A fitted model's guesses for possibly hypothetical materials:

a-SiO2 with a Zr3Ni overlayer by ML-DFT-r2SCAN (remark: a learned potential made the glass) => unrelaxed Wad 2.88 J/m2
Mg2Sb9Ir3Pt3 (space group Amm2) by ML-DFT-r2SCAN => enthalpy of formation -0.43 eV per atom